Surrogate-model predictions

When a complex of interstitial Cl and Pt at a site normally held by Si at nearest-neighbour separation in diamond cubic Si in Fd-3m is calculated with ML-estimated HSE06, the pair binding energy at total charge +1 is 0.96 eV.
When Br on O's site next to Ga on Al's site in θ-Al2O3 is calculated with ML-estimated HSE06, the binding energy (positive if they attract) (Br_O(+2) + Ga_Al(0) → Br_O–Ga_Al(+2)) is 0.09 eV.
When a missing aluminum atom paired with interstitial lithium in wurtzite AlN is calculated with estimated HSE06, the binding energy (positive if they attract) (v_Al(-3) + Li_i(+1) → v_Al–Li_i(-2)) is 3.89 eV.
We ran ML-HSE06 on a Ni interstitial beside an Y atom occupying a Hf site in HfO2 in Pca21 and found that its stabilization energy of the pair in Y_Hf(-1) + Ni_i(+1) → Y_Hf–Ni_i(0) is 0.35 eV.